ML estimates for possibly hypothetical materials (not first-principles results)

Crystal; Space group; Theory; ε∞ (r2SCAN)
orthorhombic Sn2GeRuS4; Cmc21; ML-DFT-r2SCAN; 12.3
monoclinic AgScSe2; Cm; ML-DFT-r2SCAN; 9.3